Machine-learning estimates, not calculations

1. polar orthorhombic HfO2, K_Hf-Se_O pair: ML-predicted HSE06 binding energy for K_Hf(-3) + Se_O(+2) → K_Hf–Se_O(-1) 2.33 eV